Machine-learning estimates, not calculations

monoclinic Ga2O3, Be–Re defect pair (Be_Ga–Re_Ga) by ML-estimated HSE06 (remark: shallow levels aren't counted) => transition level ε(2+/+) measured down from the CBM 2.29 eV
monoclinic InGaZnO4 in P2/m, no. 10, N–Se defect pair (N_O–Se_O), ordered alloy phase by ML-HSE06 (remark: shallow levels aren't counted) => transition level ε(2+/+) measured down from the CBM 1.91 eV
orthorhombic Si2N2O in Cmc2_1, no. 36, Mg–Sn defect pair (Mg_Si–Sn_Si) by surrogate HSE06 (remark: shallow levels aren't counted) => transition level ε(0/-) measured down from the CBM 5.06 eV
wurtzite GaN, H in an interstitial position adjacent to vanadium in an interstitial position by surrogate HSE06 (remark: shallow levels aren't counted) => transition level ε(3+/2+) measured down from the CBM 2.3 eV